Machine-learning estimates for known or invented materials (not first-principles results).

ML-r²SCAN+rVV10 on a learned potential's paths predicts that strontium vacancy (Va_Sr) diffusion in SrS in Fm3̄m (ion charge: 2, path: the easiest) has a barrier height for migration of 1.91 eV. ML-r²SCAN+U and HSE06 gives CaMnSiO₄ in Cmcm a static dielectric constant of 10.3. ML-r2SCAN gives the (112) surface of TaMo7Zn4Si12 in P4/mmm a surface energy of 2.13 J/m². ML-r2SCAN gives VFeRuSn in Cm a plasma frequency of 2.27 eV.